Properties predicted by machine learning for known or invented materials (not first-principles results)

BiYSe3 (P21/m); ML-HSE06 hybrid DFT; electronic permittivity: 8.5
SrCa4Y2ZnO9 (Cm); ML-PBE0; electronic permittivity: 3.51
monoclinic ScBiSr$_2$O$_6$ (P2$_1$/c); ML-r2SCAN meta-GGA; electronic permittivity: 4.43
Zn2TiO4 (R-3); ML-r2SCAN meta-GGA; electronic permittivity: 3.64
Si5Se3S2O20 (P21); ML-r²SCAN and r²SCAN+rVV10; electronic permittivity: 2.67
Pb4ZrSi3O12 (I4mm); ML-r2SCAN meta-GGA; electronic permittivity: 4.39
CaMnAsF (Cmce); ML-r²SCAN and PBEsol+U; electronic permittivity: 8.9
orthorhombic Ag(C$_5$H$_5$N)(InCN) (P2$_1$2$_1$2$_1$); ML-r2SCAN meta-GGA; electronic permittivity by r2SCAN: 3.40
orthorhombic BiSr$_4$SbO$_8$ (Cmmm); ML-HSE06 hybrid DFT; electronic permittivity: 3.91
orthorhombic Ag$_2$BaSiSe$_4$ (I222); ML-r2SCAN meta-GGA; electronic permittivity by r2SCAN: 6.55
orthorhombic BaK$_4$Si$_3$O$_9$ (Ama2); ML-HSE06 hybrid DFT; electronic permittivity: 2.48
trigonal WPt$_2$Ir$_2$Sr$_2$O$_{15}$ (P-31c); ML-HSE06 hybrid DFT; electronic permittivity: 6.31